Estimates from a network trained on simulations for possibly hypothetical materials:

With ML-r2SCAN, we obtain for 32.9Y₂O₃·60.1GeO₂·7Al₂O₃ glass (remark: a learned potential made the glass) a low-frequency dielectric constant of 13.1.